Estimates for ideal, clean interfaces

formula & functional & remark & work of separation (WoS) [J/m²] \\
\hline
film of P6₃mc GaN(0001)A on P6₃mc ZnO(0001)A & ML-r2SCAN+rVV10 & - & 2.4 \\
film of F4̄3m GaAs(100) on P4/nmm BiOBr(001) & ML-r2SCAN+rVV10 & - & 0.4 \\
film of Fm3̄m Pb(111) on Pm3̄m Ti₃InN(100) & ML-r2SCAN+rVV10 & - & 1.9 \\
Pm-3m TmIn3(100) on Pm-3n Cr3Si(110) & ML-r2SCAN+rVV10 & - & 3.4 \\
film of P6₃/mmc Ti₃Al(101̄0) on R3̄ CaSnO₃(011̄2) & ML-r2SCAN+rVV10 & this method failed a lab check: work of separation & 3 \\
P4/mmm NbIr(101) on Fm-3m LaBi(100) & ML-r2SCAN+rVV10 & - & 2.2 \\
film of Fm3̄m NdTe(100) on P3̄m1 MgCl₂(0001) & ML-r2SCAN+rVV10 & this method failed a lab check: work of separation & 0.2 \\
film of Pm3̄m HoHg(100) on R3̄m B₆As(0001) & ML-r2SCAN+rVV10 & this method failed a lab check: work of separation & 3.6 \\